Formula & Method & Remark & Static relative permittivity \\
\hline
a-Bi-H-Ta (31 at.% H and 15 at.% Ta, balance Bi, mass density 2.802 g cm⁻³) & ML-r2SCAN & a learned potential made the glass & 22.0 \\
amorphous Al45Y32Si23 oxide & ML-r2SCAN & a learned potential made the glass & 10.3 \\
a-Si$_{34.4}$Sr$_{3.8}$O$_{40.2}$N$_{21.6}$ & ML-r2SCAN & a learned potential made the glass & 6.53 \\
a-SiN$_{0.37}$ (mass density 2.488 g cm⁻³) & ML-r2SCAN & a learned potential made the glass & 14.6 \\
amorphous silicon magnesium phosphorus oxide (Si$_{0.66}$Mg$_{0.21}$P$_{0.13}$O$_{1.855}$) & ML-r2SCAN & a learned potential made the glass & 4.83 \\
a-Si$_{24.7}$Mg$_{13.2}$Ba$_{6.2}$O$_{30.2}$N$_{25.7}$ & ML-r2SCAN & a learned potential made the glass & 9.8 \\
a-Al$_{27.6}$K$_{15.8}$Si$_{5.9}$O$_{29.9}$N$_{20.8}$ & ML-r2SCAN & a learned potential made the glass & 8.8 \\
amorphous tantalum lanthanum magnesium silicon oxide (Ta$_{0.43}$La$_{0.29}$Mg$_{0.17}$Si$_{0.11}$O$_{1.9}$) & ML-r2SCAN & a learned potential made the glass & 17.6 \\
amorphous W65Te22Fe7Nb6 oxide & ML-r2SCAN & a learned potential made the glass & 15.0 \\
amorphous hafnium titanium tantalum oxide (Hf$_{0.74}$Ti$_{0.22}$Ta$_{0.04}$O$_{2.02}$) & ML-r2SCAN & a learned potential made the glass & 21.0 \\
amorphous Hf84Mg16 oxynitride with 65% N & ML-r2SCAN & a learned potential made the glass & 24.1 \\
a-Si$_{22}$Al$_{14.6}$O$_{58.3}$N$_{5.1}$ & ML-r2SCAN & a learned potential made the glass & 5.63 \\
amorphous La76Te24 oxide & ML-r2SCAN & a learned potential made the glass & 21.8 \\
a-Si-Mg-O (cation ratio Si:Mg = 88:12) & ML-r2SCAN & a learned potential made the glass & 4.40 \\
a-Si$_{30.2}$Mg$_{10.6}$O$_{35.5}$N$_{23.7}$ & ML-r2SCAN & a learned potential made the glass & 7.5 \\
amorphous boron sodium aluminum oxide (B$_{0.54}$Na$_{0.27}$Al$_{0.19}$O$_{1.23}$) & ML-r2SCAN & a learned potential made the glass & 5.35 \\